According to ML-DD-RSH-CAM, N replacing O (N_O) in ScOCl (#59) (remark: further charges may be stable) has a transition level above valence band (0/-1) of 3.0 eV.
At the ML-DD-RSH-CAM level, Ti on Nb's site in KNaLaNbO5 (P4/nmm) (remark: further charges may be stable) shows a transition level above valence band (0/-1) of 2.6 eV.
At the ML-r²SCAN with HSE06 band edges level, Ti replacing In (Ti_In) in In3Bi3Te2Se2S5 (#147) (remark: further charges may be stable) shows a transition level above valence band (0/-1) of 1.4 eV.
According to ML-DFT-HSE06, K replacing Ba (K_Ba) in BaF2 (#62) (remark: further charges may be stable) has a transition level above valence band (0/-1) of 1.1 eV.
At the ML-r²SCAN with HSE06 band edges level, Te on the F site (Te_F) in Sr5Ag5Te3Se2F5 (#4) (remark: further charges may be stable) shows a transition level above valence band (0/-1) of 0.4 eV.
According to ML-r²SCAN+rVV10 with HSE06 band edges, Cu on the Mg site (Cu_Mg) in Cu2ZnMgO4 (#121) (remark: further charges may be stable) has a transition level above valence band (0/-1) of 2.1 eV.
At the ML-DFT-HSE06 level, Fe replacing vanadium (Fe_V) in AgVO3 (#8) (remark: further charges may be stable) shows a transition level above valence band (0/-1) of 0.8 eV.
At the ML-DFT-HSE06 level, N replacing Se (N_Se) in TlPt2Se3 (#164) (remark: further charges may be stable) shows a transition level above valence band (0/-1) of 0.6 eV.
According to ML-r²SCAN with HSE06 band edges, S replacing F (S_F) in CdSnF6 (#148) (remark: further charges may be stable) has a transition level above valence band (0/-1) of 5.0 eV.
According to ML-r²SCAN with HSE06 band edges, Ni on Co's site in NaLi2Co3Pt3O12 (P-1) (remark: further charges may be stable) has a transition level above valence band (0/-1) of 1.6 eV.
At the ML-r²SCAN with HSE06 band edges level, Be vacancy in Na2Ca7Mg7Be28AgP29 (Cc) (remark: further charges may be stable) shows a transition level above valence band (0/-1) of 0.1 eV.
According to ML-DD-RSH-CAM, a missing P atom (v_P) in Zn2Ge2AsP3 (#2) (remark: further charges may be stable) has a transition level above valence band (0/-1) of 0.7 eV.
According to ML-r²SCAN with HSE06 band edges, Ag vacancy in Sr2AgN (R-3m) (remark: further charges may be stable) has a transition level above valence band (0/-1) of 0.6 eV.
At the ML-r²SCAN with HSE06 band edges level, Ni replacing Se (Ni_Se) in YTe2As2Se3O18 (#5) (remark: further charges may be stable) shows a transition level above valence band (0/-1) of 0.9 eV.
At the ML-DFT-HSE06 level, Ni on Cu's site in Ba2Cu4USe6 (P21/c) (remark: further charges may be stable) shows a transition level above valence band (0/-1) of 1.4 eV.
At the ML-DFT-HSE06 level, N replacing O (N_O) in Na14Cd2O9 (#147) (remark: further charges may be stable) shows a transition level above valence band (0/-1) of 2.6 eV.